# Neural-network predictions for possibly hypothetical materials (not calculations)

amorphous In43Ga33Zn18Cu6 oxide by ML-r²SCAN+rVV10 (remark: a learned potential made the glass) => ρ 6.1 g/cm^3
Li impurity in Pt at T = 600 K by ML-r2SCAN => free energy of grain boundary segregation 0.0 eV
bilayer Ta3TeCl7 by ML-r²SCAN+rVV10 (remark: this method failed a lab check) => reversible work of separation per unit interface area 0.24 J m-2
ordered MgSiAs1.5P0.5 [C2], point defect C(As) by ML-HSE06 (remark: further charges may be stable) => (0/-) charge transition level above the VBM 0.1 eV
B2N [R-3m] by ML-r²SCAN+D4 => shear modulus of elasticity 145 GPa
In(101)/InSe(0001) [P6_3/mmc] stack by ML-r²SCAN+rVV10 (remark: this method failed a lab check) => work of separation (WoS) 0.3 J m-2
Tl(0001)/LaOCl(001) stack by ML-r²SCAN+rVV10 with HSE06 band edges => Schottky barrier Φn 1.2 eV
bilayer Nb2AgSe4 by ML-r²SCAN+rVV10 (remark: this method failed a lab check) => reversible work of separation per unit interface area 0.41 J m-2
U2AlC2 [I4/mmm] by ML-r²SCAN+rVV10 => predicted Eg 0.0 eV
AlN(000-1)–LaTe interface by ML-r2SCAN => specific interface energy γi 1.8 J m-2
ZrH2(101)/HgCdO2(11-1) stack by ML-r²SCAN+rVV10 (remark: this method failed a lab check) => work of separation (WoS) 2.5 J m-2
LaNiGe [P4/nmm], (001) surface by ML-r²SCAN+rVV10 => work function φ 2.2 eV
Rb3Ac2BiSe6 [P-4m2] by ML-r²SCAN+rVV10 => effective mass of holes 1.6 m0
SrYScO4 [Pnma] by ML-r2SCAN => me* 1.0 m0
pyrite-type ZnO2, point defect N(O) by ML-HSE06 (remark: further charges may be stable) => (0/-) charge transition level above the VBM 2.0 eV
AlGaAs2(110)–TiSb interface by ML-r²SCAN with HSE06 band edges (remark: this method failed a lab check) => Schottky barrier Φn 0.8 eV
CuBSe2 [I-42d] by ML-r2SCAN => static dielectric constant ε0 9
YZrGe2 [Cmcm] by ML-r2SCAN => average linear thermal expansivity at T = 300 K 10 10⁻⁶/K
Ra6SrNi2O9 [I4mm] by ML-PBEsol+U, on the structure from r²SCAN+U => electronic contribution to the dielectric constant 5.0
ZrSnO3 [R-3], point defect Pb(Zr) by an ML model of the study of a defect (r²SCAN+rVV10, against HSE06's band edges) (remark: further charges may be stable) => energy of formation of the defect with the Fermi energy at the gap centre, in the growth limit that favours it 1.2 eV
Fm-3m PbF2(111) on R3m GeTe(11-20) by ML-r²SCAN+rVV10 with HSE06 band edges => valence band lineup (film measured from the substrate) -3.2 eV
film of RbAlF4(001) on ZnPtF6(01-12) by ML-r²SCAN+rVV10 with HSE06 band edges => valence band lineup (film measured from the substrate) 2.1 eV
TmRh3N [Pm-3m], neutral point defect v(Tm), Tm-rich growth conditions by ML-r2SCAN => energy of formation 5.4 eV
AgYO2 [R-3m] by ML-DD-r²SCANH with spin-orbit coupling => predicted Eg 4.5 eV
film of BeF2(10-10) on La3TaO7(001) by ML-r²SCAN+rVV10 with HSE06 band edges => valence band lineup (film measured from the substrate) -4.1 eV
amorphous Mg0.5La0.5O1.5B0.17 on GaN by ML-r²SCAN with hybrid band edges (remark: a learned potential made the glass; this method failed a lab check) => conduction band offset (insulator relative to the semiconductor) 1.8 eV
SnP2O7 [C2] by ML-HSE06+D3 => predicted Eg 6.0 eV
Sb(0001) on HfSi2(101) (C49 structure) by ML-r²SCAN+rVV10 (remark: this method failed a lab check) => interfacial cleavage energy 0.8 J m-2
Ca4Al2Ge2O11 [C2], neutral point defect v(O), O-rich growth conditions by ML-PBE0 => energy of formation 3.9 eV
Ca5OS4 [I-4m2], point defect H(i) by ML-DD-RSH-CAM (remark: further charges may be stable) => (+/0) charge transition level above the VBM 3.3 eV
(10-11) Ga12O17 surface [P6_3/mmc] by ML-r2SCAN => valence band maximum below the vacuum level 6.5 eV
Au(001)/AlF3(11−20) stack by ML-r²SCAN+rVV10 with HSE06 band edges => Schottky barrier Φn 2.0 eV